At the ML-r²SCAN level, orthorhombic Y2NiRhCo4 intermetallic in Amm2 shows a plasma frequency of 2.88 eV.
According to ML-r²SCAN, In3Pt5 in Cmmm has a plasma frequency of 4.77 eV.
According to ML-r²SCAN, Ca2In3Ga in P-3m1 has a plasma frequency of 4.77 eV.
According to ML-r²SCAN, cubic ScHfCoRh intermetallic in F-43m has a plasma frequency of 4.38 eV.
According to ML-r²SCAN, monoclinic Fe5CoGa6 intermetallic in P2/m has a plasma frequency of 2.63 eV.
At the ML-r²SCAN level, tetragonal CoGaAsO in P4/nmm shows a plasma frequency of 3.78 eV.
According to ML-r²SCAN, Y2Mg3B5 in C2 has a plasma frequency of 3.34 eV.
At the ML-r²SCAN level, trigonal ordered Hf0.5Zr1.5GeC in P3m1 shows a plasma frequency of 4.63 eV.
At the ML-r²SCAN level, orthorhombic tantalum indium tin germanide Ta12In6Sn2Ge in Cmcm shows a plasma frequency of 2.52 eV.
At the ML-r²SCAN level, Rh2ZrGe in I4/mmm shows a plasma frequency of 2.95 eV.
According to ML-r²SCAN, tetragonal ordered Hf0.5Ti0.5CoRuSr in P-4m2 has a plasma frequency of 2.88 eV.
At the ML-r²SCAN level, trigonal Y4Pd21Rh3Au24 intermetallic in P3m1 shows a plasma frequency of 3.30 eV.
According to ML-r²SCAN, LaIr3B2 in P6/mmm has a plasma frequency of 4.34 eV.
According to ML-r²SCAN, tetragonal In11Sn4 intermetallic in P42/mnm has a plasma frequency of 6.15 eV.
At the ML-r²SCAN level, rhombohedral Sr2Au6Zn3 intermetallic in R-3c shows a plasma frequency of 4.14 eV.
At the ML-r²SCAN+U level, trigonal Ba3NiRuHfO9 in P-3m1 shows a plasma frequency of 0.77 eV.
At the ML-r²SCAN level, Hf20Al9Ni3Ru6Rh2 in C2/m shows a plasma frequency of 1.92 eV.
According to ML-r²SCAN+rVV10, from the Fermi surface, orthorhombic Ge7Te14RhO2 in C222 has a mean plasma frequency of 1.23 eV.
According to ML-r²SCAN, trigonal CaGa2Cu11Si2Au4 in P-3m1 has a plasma frequency of 5.01 eV.
At the ML-r²SCAN level, hexagonal ZrZnAl intermetallic in P63/mmc shows a plasma frequency of 4.09 eV.
At the ML-r²SCAN level, orthorhombic La2Pd2Sn intermetallic in Immm shows a plasma frequency of 2.56 eV.
According to ML-r²SCAN, tetragonal yttrium platinum gallium silicide Y2Pt3GaSi4 in P-4m2 has a plasma frequency of 4.57 eV.
According to ML-r²SCAN, tetragonal CaYAg2Au4 intermetallic in P4/mmm has a plasma frequency of 5.72 eV.
According to ML-r²SCAN, cubic Al2GaSiSn2 in Fd-3m has a plasma frequency of 5.76 eV.